Estimates for ideal, clean interfaces

Calculations on cubic InAs(110) on tetragonal AgGaSe2(101) with ML-predicted r2SCAN+rVV10 yield a work of separation of 0.58 J/m².
With ML-predicted r2SCAN+rVV10, we obtain for F-43m BP(110) on P-3m1 HfSe2(0001) a work of separation of 0.27 J/m².
Calculations on hexagonal Zr5Al3C(10-10) on orthorhombic Y3Ge5(001) with ML-predicted r2SCAN+rVV10 yield a work of separation of 2.82 J/m².
With ML-predicted r2SCAN+rVV10, we obtain for P6/mmm YSi2(11-20) on I-42d CuAlTe2(110) (remark: this method failed a lab check: work of separation) a work of separation of 0.65 J/m².